Approximate values: calculated results with some random noise added.

Modelling Cl on O's site next to Hf on Al's site in alpha-Al2O3 (R-3c) with approximate PBE0, one finds that the double donor level (2+/+) above Ev is 6.38 eV.
For reference, the approximate HSE06 binding energy of the complex (positive if bound) for neutral pair from neutral constituents for B_Ga–N_i in wurtzite gallium nitride (#186) is 1.45 eV.
The approximate HSE06 result for the binding energy of the complex (positive if bound) for (Al_Si-Al_Si)⁰ formed from Al_Si⁰ + Al_Si⁰ of Al_Si–Al_Si in zirconium silicate (ZrSiO4) (#141) is about 0.8 eV.
We report the approximate r2SCAN with HSE06 band edges ΦBp for Be3Sc on amorphous SiO2 (remark: a learned potential made the glass; doubtful) as 6.15 eV.
In the case of substitutional Sb on Ge or Si sites at the Ge/Si(110) interface (1.59×10¹⁴ per cm²), the segregation energy relative to bulk silicon from approximate HSE06 is 0.1 eV.
The approximate r²SCAN result for the solute-vacancy binding energy (positive when binding is favorable) of migration of the Mn_Nb–V_Nb pair in bcc niobium is about 0.2 eV.
Applied to Cl_O–N_O in alpha-alumina (#167) (remark: Cl_O–N_O(+4) may not be converged; the host may rearrange around Cl_O–N_O(+4)), approximate HSE06 gives the transition level (4+/2+) below Ec as about 7.04 eV.
If approximate r²SCAN is used for Tc in Ti at 850 K, the resulting free energy of solute segregation to grain boundaries is about -1.17 eV.
Q: What is the approximate PBE0 binding energy of the complex (positive if bound) for (N_O-Ta_Hf)⁻ formed from N_O⁻ + Ta_Hf⁰ for N_O–Ta_Hf in polar orthorhombic hafnium oxide (#29)? A: 0.49 eV.
The approximate r2SCAN+rVV10 with HSE06 band edges valence band offset (AlGaN2 relative to InGaN2) for AlGaN2(100) [wurtzite (11-20)] on an InGaN2(010) [wurtzite (10-10)] substrate is -0.4 eV.
